Output of a DFT surrogate for possibly hypothetical materials (not simulated directly):

We ran ML-r2SCAN on the Ta-Nb-Pt compound Ta$_{6}$NbPt (Amm2) and found that its modulus of rigidity is 79 GPa.

When Pd(001) on Li2SiO3(100) (lithium metasilicate structure) is calculated with ML-r²SCAN+rVV10 (remark: this method failed a lab check), the work of separation is 0.71 J m⁻².

When Rh(111) on berlinite-structured AlPO$_{4}$(10$\bar{1}$2) is calculated with ML-r²SCAN+rVV10 (remark: this method failed a lab check), the work of separation is 0.83 J m⁻².

When LaNpCl6 (P-6) is calculated with ML-r²SCAN+rVV10 (remark: without LO-TO splitting), the highest Γ-point phonon frequency is 256 cm⁻¹.

We ran ML-r²SCAN+rVV10 on the (130) surface plane of Na-Pt-Ga compound NaPtGa$_{2}$ (Cmcm) and found that its surface energy per unit area is 0.90 J m⁻².

We ran ML-HSE06 on CaHfPO5 (C2/c) and found that its high-frequency dielectric constant is 3.24.

We ran ML-r²SCAN+rVV10 with HSE06 band edges on SrO$_{2}$(001) covered by Ag(110) (remark: this method failed a lab check) and found that its φ$_{Bn}$ is 2.65 eV.

When AlGa$_{3}$N$_{4}$(010) [wurtzite (11-20)] covered by SrAg$_{5}$(0001) is calculated with ML-r²SCAN+rVV10 with HSE06 band edges (remark: this method failed a lab check), the φ$_{Bn}$ is 1.51 eV.

When the Sc-Mg-Ni compound Sc$_{12}$MgNi$_{6}$ (Pmm2) is calculated with ML-r2SCAN, the ΔE$_{f}$ is -0.26 eV/atom.

We ran ML-r2SCAN on the rubidium strontium sulfide Rb$_{6}$SrS$_{4}$ (P6$_{3}$mc) and found that its high-frequency dielectric constant is 3.19.

When the I impurity in Cu at T = 850 K is calculated with ML-r2SCAN, the free energy change per solute atom on segregation from the bulk to grain boundaries is -1.26 eV.

When CuAl2 on α-Ga2O3(0001) is calculated with ML-r2SCAN, the interface energy E$_{int}$ is -3.75 J m⁻².

When a film of HfAl$_{3}$ on InAlAs$_{2}$(001) is calculated with ML-r2SCAN, the interface energy E$_{int}$ is 0.89 J m⁻².

When a neutral vacant Ce site in cerium cobalt carbide Ce$_{3}$CoC$_{4}$ (Immm) (Ce-rich) is calculated with ML-r2SCAN, the E$_{f}$ is 3.03 eV.

When Sr(H$_{2}$PO$_{2}$)$_{2}$ (strontium phosphinate) (C2/c) is calculated with ML-HSE06, the high-frequency dielectric constant is 2.49.

When Sn$_{4}$SbAsSe$_{2}$ (P2/m) is calculated with ML-r²SCAN+rVV10, the predicted bandgap is 0.00 eV.